Q: What does ML-r2SCAN+rVV10 give for amorphous La77Ni23 oxynitride with 5% N (remark: a learned potential made the glass)?
A: The modulus of elasticity is 78 GPa.

Q: What does ML-r2SCAN+rVV10 give for Te-Ge-Se glass (26 at.% Ge and 20 at.% Se, balance Te) (remark: a learned potential made the glass)?
A: The modulus of elasticity is 18.7 GPa.

Task: estimate the ML-r2SCAN+rVV10 result for amorphous As52S27In21 (remark: a learned potential made the glass).
Answer: modulus of elasticity 35.0 GPa

Task: estimate the ML-r2SCAN+rVV10 result for Se-Te-Ge-Ag glass (34 at.% Te, 23 at.% Ge and 8 at.% Ag, balance Se) (remark: a learned potential made the glass).
Answer: modulus of elasticity 22.5 GPa

Task: estimate the ML-r2SCAN+rVV10 result for amorphous Fe71Al29 oxide (remark: a learned potential made the glass).
Answer: modulus of elasticity 116 GPa

Task: estimate the ML-DFT (r2SCAN) result for amorphous W59Ti34Co7 (remark: a learned potential made the glass; the modulus is about 15% above a fully relaxed glass's).
Answer: modulus of elasticity 155 GPa

Task: estimate the ML-r2SCAN+rVV10 result for Se-S-Na glass (33 at.% S and 4 at.% Na, balance Se) (remark: a learned potential made the glass).
Answer: modulus of elasticity 11.2 GPa

Task: estimate the ML-r2SCAN+rVV10 result for hafnium yttrium titanium aluminum oxide glass (Hf₀.₄Y₀.₃₄Ti₀.₁₆Al₀.₁O₁.₇₈) (remark: a learned potential made the glass).
Answer: modulus of elasticity 132 GPa

Task: estimate the ML-r2SCAN+rVV10 result for SiSrBON glass (26.9 at.% Si, 11.9 at.% Sr, 3.8 at.% B, 29.3 at.% O and 28.1 at.% N) (remark: a learned potential made the glass).
Answer: modulus of elasticity 94 GPa

Q: What does ML-r2SCAN+rVV10 give for amorphous In64W27Ge9 oxide (remark: a learned potential made the glass)?
A: The modulus of elasticity is 80 GPa.

Task: estimate the ML-r2SCAN+rVV10 result for Se-As-Te glass (15 at.% As and 15 at.% Te, balance Se) (remark: a learned potential made the glass).
Answer: modulus of elasticity 14.2 GPa

Task: estimate the ML-DFT (r2SCAN) result for Mg-Ta-P glass (23 at.% Ta and 13 at.% P, balance Mg) (remark: a learned potential made the glass; the modulus is about 15% above a fully relaxed glass's).
Answer: modulus of elasticity 70 GPa

Q: What does ML-r2SCAN+rVV10 give for Se-In-Ge glass (27 at.% In and 23 at.% Ge, balance Se) (remark: a learned potential made the glass)?
A: The modulus of elasticity is 34.0 GPa.

Q: What does ML-DFT (r2SCAN) give for amorphous Ca45Ta37W18 (remark: a learned potential made the glass; the modulus is about 15% above a fully relaxed glass's)?
A: The modulus of elasticity is 37.5 GPa.

Q: What does ML-r2SCAN+rVV10 give for amorphous Mg77Zr23 oxide (remark: a learned potential made the glass)?
A: The modulus of elasticity is 129 GPa.

Task: estimate the ML-r2SCAN+rVV10 result for HfSiAlON glass (19.2 at.% Hf, 15.6 at.% Si, 4.3 at.% Al, 30.4 at.% O and 30.4 at.% N) (remark: a learned potential made the glass).
Answer: modulus of elasticity 159 GPa

Task: estimate the ML-r2SCAN+rVV10 result for HfSiON glass (29.4 at.% Hf, 5.2 at.% Si, 58.3 at.% O and 7.2 at.% N) (remark: a learned potential made the glass).
Answer: modulus of elasticity 143 GPa

Q: What does ML-r2SCAN+rVV10 give for Se-Sb-In-Ge glass (15 at.% Sb, 14 at.% In and 9 at.% Ge, balance Se) (remark: a learned potential made the glass)?
A: The modulus of elasticity is 22.4 GPa.

Q: What does ML-r2SCAN+rVV10 give for B₀.₄₇₈C₀.₅₂₂:H glass (33 at.% H, 2.288 g/cm3) (remark: a learned potential made the glass)?
A: The modulus of elasticity is 287 GPa.

Task: estimate the ML-r2SCAN+rVV10 result for amorphous Zn45W31Sb24 oxide (remark: a learned potential made the glass).
Answer: modulus of elasticity 64 GPa

Q: What does ML-r2SCAN+rVV10 give for Se-In-Te-S glass (24 at.% In, 7 at.% Te and 7 at.% S, balance Se) (remark: a learned potential made the glass)?
A: The modulus of elasticity is 24.7 GPa.

Task: estimate the ML-r2SCAN+rVV10 result for amorphous Zr35Al29Na18Hf18 oxynitride with 32% N (remark: a learned potential made the glass).
Answer: modulus of elasticity 127 GPa

Q: What does ML-r2SCAN+rVV10 give for amorphous Sb8S84Se8 (remark: a learned potential made the glass)?
A: The modulus of elasticity is 11.1 GPa.

Q: What does ML-r2SCAN+rVV10 give for amorphous Ti79Zr21 oxynitride with 48% N (remark: a learned potential made the glass)?
A: The modulus of elasticity is 158 GPa.

Q: What does ML-DFT (r2SCAN) give for Fe-Cr-B-Co glass (16 at.% Cr, 10 at.% B and 4 at.% Co, balance Fe) (remark: a learned potential made the glass; the modulus is about 15% above a fully relaxed glass's)?
A: The modulus of elasticity is 148 GPa.

Q: What does ML-r2SCAN+rVV10 give for tantalum niobium lanthanum oxide glass (Ta₀.₅₅Nb₀.₃₄La₀.₁₁O₂.₃₉) (remark: a learned potential made the glass)?
A: The modulus of elasticity is 78 GPa.

Task: estimate the ML-r2SCAN+rVV10 result for tantalum zirconium titanium phosphorus oxide glass (Ta₀.₇₅Zr₀.₁₁Ti₀.₀₈P₀.₀₆O₂.₄₀₅) (remark: a learned potential made the glass).
Answer: modulus of elasticity 92 GPa

Task: estimate the ML-r2SCAN+rVV10 result for hafnium silicon strontium oxide glass (Hf₀.₆₄Si₀.₂₆Sr₀.₁O₁.₉) (remark: a learned potential made the glass).
Answer: modulus of elasticity 110 GPa

Task: estimate the ML-r2SCAN+rVV10 result for Te-Si-Ge glass (31 at.% Si and 23 at.% Ge, balance Te) (remark: a learned potential made the glass).
Answer: modulus of elasticity 31.5 GPa

Task: estimate the ML-DFT (r2SCAN) result for amorphous Fe60B16Y24 (remark: a learned potential made the glass; the modulus is about 15% above a fully relaxed glass's).
Answer: modulus of elasticity 89 GPa

Task: estimate the ML-r2SCAN+rVV10 result for amorphous Ti55Ta35Si10 oxide (remark: a learned potential made the glass).
Answer: modulus of elasticity 99 GPa

Q: What does ML-r2SCAN+rVV10 give for Ge-Te-Se glass (31 at.% Te and 22 at.% Se, balance Ge) (remark: a learned potential made the glass)?
A: The modulus of elasticity is 27.8 GPa.